Machine-learning estimates, not calculations

Compound; Symmetry; System; Theory; Result
4H-SiC; P63mc; Cr on Si's site next to P on C's site; ML-estimated HSE06; binding energy (positive = bound) for neutral pair from neutral constituents 1.86 eV
monoclinic HfO2; -; Be-Mo pair (Be_{i}–Mo_{Hf}); estimated HSE06; binding energy (positive = bound) for Fermi energy at the conduction band edge 0.57 eV
zinc-blende ZnS; -; vacancy-Ti pair (V_{S}–Ti_{Zn}); surrogate HSE06; binding energy (positive = bound) for Ti_{Zn}^{0} + V_{S}^{-1} ⇌ (Ti_{Zn}–V_{S})^{-1} 1.22 eV
α-quartz SiO2; P3221; Na on Si's site next to Zr on Si's site; estimated HSE06; binding energy (positive = bound) for neutral pair from neutral constituents 1.18 eV